Estimates for ideal, clean interfaces

compound; method; remark; W_sep [J/m²]
Pm-3m MgPd(100) on Cmce CoGe2(201); ML-estimated r2SCAN+rVV10; -; 2.7
AlP (110) [F-43m]/K2SO4 (001) [Pnma]; ML-estimated r2SCAN+rVV10; -; 0.5
Nb3Au (110) [Pm-3n]/RbLaS2 (10-14) [R-3m]; ML-estimated r2SCAN+rVV10; this method failed a lab check: work of separation; 1.3
TaO2 (110) [P42/mnm]/Sb2Te3 (0001) [R-3m]; ML-estimated r2SCAN+rVV10; this method failed a lab check: work of separation; 0.6